Crystal & Space group & Theory & Drude plasma energy ħΩ_p [eV] \\
\hline
orthorhombic Sc₃CoN₄ & Immm & ML-r2SCAN meta-GGA & 1.56 \\
La3Zn2Ge2 & C2/m & ML-r2SCAN meta-GGA & 2.37 \\